# Machine-learning estimates (not simulated directly)

We ran ML-r2SCAN+rVV10 on a film of tetragonal NbPd₃(101) on tetragonal Sr₃SiO₅(100) (remark: this method failed a lab check) and found that its ideal work of separation (W_sep) is 1.69 J m-2.
We ran ML-r²SCAN on the LiAlGe (110) surface (F-43m) and found that its work function is 3.78 eV.
We ran ML-r2SCAN+U on Ta₇Al₃W₇O₃₂ (I4/mmm) and found that its shear modulus of elasticity is 111 GPa.
We ran ML-r2SCAN+rVV10 on monolayer PtS2 on CoSi2(111) and found that its unrelaxed separation energy per unit area is 0.58 J m-2.
We ran ML-r²SCAN on CaHfN₂ (P3) and found that its estimated band gap is 1.56 eV.
We ran ML-r²SCAN on Ra₂YZn₂As₂PO₆ (R3c) and found that its static dielectric constant ε0 is 13.6.
We ran ML-r2SCAN+rVV10 with HSE06 band edges on the Cu₃Au(111)–h-BN monolayer interface (remark: this method failed a lab check) and found that its Ec − EF at the interface is 3.27 eV.
We ran ML-r²SCAN on Al5GaCuSnRu (P-62m) and found that its ΔEf is -0.20 eV/atom.
When BeGa6Te (P4/mmm) is calculated with ML-r²SCAN, the ΔEf is 0.11 eV/atom.
When a film of hexagonal Nb₂AlC(0001) on monoclinic CuNbO₃(021) is calculated with ML-r2SCAN+rVV10 with HSE06 band edges (remark: this method failed a lab check), the Ec − EF at the interface is 0.46 eV.
We ran ML-r²SCAN on InHfSbS₅ (P2₁/m) and found that its hole eff. mass is 0.93 m0.
We ran ML-r²SCAN on Ti₃ZnN (Cmcm) and found that its shear modulus of elasticity is 104 GPa.
We ran ML-r2SCAN+U+rVV10 on K₂VBr₄Cl₂ (C2/m) and found that its hole eff. mass is 1.97 m0.
We ran ML-r2SCAN+rVV10 on Sr₂NbPtF₁₃ (P-1) (at 300 K) and found that its κL (isotopically pure) is 0.93 W/(m·K).
When B₀.₆₉Ta₀.₁₉Si₀.₁₂O₁.₇₅ glass is calculated with ML-r²SCAN (remark: a learned potential made the glass), the total dielectric constant (electronic + ionic) is 5.87.
We ran ML-r2SCAN+rVV10 with HSE06 band edges on Fm-3m Cu(100) on I-42d CuBSe2(110) (remark: this method failed a lab check) and found that its Ec − EF at the interface is 1.44 eV.
We ran ML-RPBE on the Y₂Al₃Cu (10-10) surface (P6₃/m) and found that its ΔE_H (RPBE) is -0.67 eV.
We ran ML-r2SCAN+rVV10 on the oxygen–selenium anti-site defect pair in Bi₂OSe₂ (P4/nmm) (charge: 0) and found that its site-exchange energy for two neighboring atoms is 2.26 eV.
When As₀.₄Te₀.₂₉S₀.₂₁Ge₀.₁ glass is calculated with ML-r2SCAN+rVV10 (remark: a learned potential made the glass), the modulus of elasticity is 20.2 GPa.
When Sr11Si4O19 (C2) is calculated with ML-HSE, the optical dielectric constant is 2.97.
We ran ML-r²SCAN on Zr4MgBiC2 (P4/mbm) and found that its ωp is 3.15 eV.
We ran ML-r2SCAN+rVV10 on NbS₂I₂ (I-43m) and found that its ΔEf is -0.72 eV/atom.
We ran ML-r²SCAN on IrPd₃P₄ (Pm) and found that its estimated band gap is 0.00 eV.
When the (10-1) surface of Ag3TlFe2S6 (C2/m) is calculated with ML-r2SCAN+U, the E_vac − E_VBM is 5.66 eV.
When the ZnₓCd₁₋ₓSe (x = 0.1875)/AlAs₁₋ₓSbₓ (x = 0.25) interface on InP(001) is calculated with ML-HSE06 + SOC (remark: this method failed a lab check), the electron barrier from Zn₀.₁₈₇₅Cd₀.₈₁₂₅Se into AlAs₀.₇₅Sb₀.₂₅ is 0.83 eV.
We ran ML-r2SCAN+rVV10 on the TiC(100)–GaTe monolayer interface and found that its unrelaxed separation energy per unit area is 0.36 J m-2.
When CuAuSe3S (P21/m) is calculated with ML-r²SCAN, the estimated band gap is 0.14 eV.
When La₇Sb₃ (C2/m) is calculated with ML-r²SCAN, the shear modulus of elasticity is 22.5 GPa.
When GaSb/In0.75Ga0.25As on AlSb(001) is calculated with ML-HSE06 + SOC (remark: this method failed a lab check), the electron barrier from GaSb into In₀.₇₅Ga₀.₂₅As is -0.84 eV.
We ran ML-r2SCAN+rVV10 on the (010) surface of ZnBe3Se4 (Pmn21) and found that its E_vac − E_VBM is 6.17 eV.
When Rh11Cu8 (Pnma) is calculated with ML-r²SCAN, the estimated band gap is 0.00 eV.
We ran ML-HSE on the Ba₄RhSeO₉ (010) surface (Cm) (from the bulk band edges) and found that its E_vac − E_VBM is 4.60 eV.